Machine-learning estimates, not calculations

Al2O3 (C2/m), Mo migration by the interstitial mechanism, θ-phase, charge +3 | ML-HSE06 | long-range migration barrier 1.65 eV
HfO2 (Pca21), Nb on Hf's site next to interstitial N | ML-estimated HSE06 | complex binding energy for total charge -1 0.41 eV